Output of a DFT surrogate for known or invented materials

Crystal  Space group  System  Functional  Remark  Result
trigonal Zn₆GaSi  P-3m1  -  ML-r2SCAN meta-GGA  -  shear modulus 20.1 GPa
tetragonal LuKBa₂  P4/mmm  -  ML-r2SCAN meta-GGA  -  estimated VBM–CBM gap 0.00 eV
cubic Hg₂ZnGa  Fm-3m  -  ML-r2SCAN meta-GGA  -  incompressibility 53 GPa
monoclinic C₉H₁₄N₂O₂  P2₁  -  ML-r2SCAN+rVV10  -  shear modulus 6.1 GPa
orthorhombic Ta₃ScC₃  Cmcm  -  ML-r2SCAN meta-GGA  -  incompressibility 236 GPa
crystalline PdAl/a-Al₂O₃ gate stack  -  -  ML-r2SCAN meta-GGA  a learned potential made the glass  work of separation W_sep without relaxation 1.54 J/m^2
1L-WSSe (S side down)/Nb₂CS₂  -  -  ML-r2SCAN+rVV10 with HSE06 band edges  this method failed a lab check  n-type SBH 1.51 eV
Ba₅Ta₄O₁₅(0001) [P-3m1]/TiO₂(100) [P4₂/mnm] interface  -  -  ML-r2SCAN+rVV10 with HSE06 band edges  -  VBM of the film relative to the substrate 2.10 eV
bilayer TaRuSe4  -  -  ML-r2SCAN+rVV10  this method failed a lab check  work of separation 0.360 J/m^2
monoclinic Cs₃Na₂SnP₃  P2₁/c  temperature: 300  ML-r2SCAN+rVV10  -  r2SCAN-BTE orientationally averaged lattice thermal conductivity at 300 K in the isotopically pure limit 0.63 W/mK
RbKTa2Te2O12  C2221  -  ML-HSE06 hybrid DFT  -  estimated VBM–CBM gap 3.99 eV
orthorhombic K₂Pt₃S₄  Fmmm  -  ML-r2SCAN meta-GGA  -  orientation-averaged linear expansion coefficient α(300 K) 16.6 ppm/K
orthorhombic YSeS  Immm  -  ML-GW (G0W0 from r2SCAN)  -  estimated VBM–CBM gap 1.98 eV
InₓGa₁₋ₓAs (x = 0.5625)/InAs₁₋ₓPₓ (x = 0.5) interface, (001) orientation, at the in-plane lattice constant of InP  -  -  ML-HSE06 + spin-orbit coupling  this method failed a lab check  VBM of the first layer relative to the second layer 0.14 eV
tetragonal ordered CaGa₃.₅Al₀.₅  P-4m2  (001) surface  an ML model of the study of adsorption in HSE06+D4 (starting from r2SCAN+rVV10's structures)  -  HSE06-D4 adsorption energy of CO -0.67 eV
orthorhombic NaLi₂As  Pnma  -  ML-r2SCAN+rVV10  -  valence-band hole effective mass 0.59 m_e
stack with a mixed oxide of rubidium (75%) and praseodymium (25%) between amorphous SiO₂ and amorphous HfO₂  -  -  ML-r2SCAN meta-GGA  a learned potential made the glass; this method failed a lab check; the HfO2 is largely crystalline  threshold voltage shift -1.784 V
tetragonal FeS  P4/nmm  -  ML-r2SCAN+rVV10  without LO-TO splitting  highest Γ-point phonon frequency 349 cm-1
orthorhombic Sr₃Bi₂Te₆  Cmcm  -  ML-HSE06+D3  -  E_f -1.15 eV/atom
Co(0001) [P6₃/mmc]/InP(110) [F-43m]  -  -  ML-r2SCAN+rVV10  this method failed a lab check  work of separation 2.17 J/m^2
In0.125Ga0.875As0.125Sb0.875/GaAs0.1875Sb0.8125 on InP0.5625Sb0.4375(110)  -  -  ML-HSE06 + spin-orbit coupling  this method failed a lab check  CBM of the second layer relative to the first layer -0.08 eV
orthorhombic LiSmMgTe₃  Cmcm  -  ML-r2SCAN and r2SCAN+rVV10  -  static ε_r 15.6
orthorhombic CdSnAsP  I2₁2₁2₁  point defect V_{P}  ML-DD-RSH-CAM  further charges may be stable  (+/0) defect level above the top of the valence band 0.48 eV
amorphous Al60La40 oxynitride with 40% N  -  -  ML-r2SCAN+rVV10  a learned potential made the glass  formation energy relative to the pure elements -2.60 eV/atom